These calculated values have been blurred a little, so none is exact.

Question: For a F_N-Zn_Ga pair in wurtzite GaN, what is the metastable ε(0/-1) − Ev in approximate HSE06? Answer: about 2.81 eV.
Modelling a N_O-N_O pair in monoclinic ZrO2 with approximate HSE06, one finds that the metastable ε(+1/0) − Ev is 2.8 eV.
For a V_O-H_i pair in ordered Hf0.5Zr0.5O2 (No. 7, alloy in an ordered configuration) (remark: the atom fills the vacancy), we find the approximate HSE06 metastable ε(+1/0) − Ev to be 5.44 eV.
According to approximate r²SCAN, the metastable ε(-1/-2) − Ev for a Ca_Hf-Cu_i pair in monoclinic HfO2 (No. 14) equals 4.4 eV.
